Approximate values from a learned model for materials that may not exist (not simulated directly):

Task: estimate the ML-hybrid DFT (HSE06) result for SnAg2SrTeS3 (No. 72).
Answer: clamped-ion dielectric permittivity ε(∞) 6.53

Q: What does ML-r²SCAN+rVV10 and HSE06 give for C8H10FeN12 (No. 2)?
A: The clamped-ion dielectric permittivity ε(∞) is 3.15.

Q: What does ML-hybrid DFT (HSE06) give for Zr4CaSrBa2O12 (No. 8)?
A: The clamped-ion dielectric permittivity ε(∞) is 4.07.

Task: estimate the ML-r²SCAN and r²SCAN+rVV10 result for Zn12Mg8Te15S5 (No. 60).
Answer: clamped-ion dielectric permittivity ε(∞) 6.26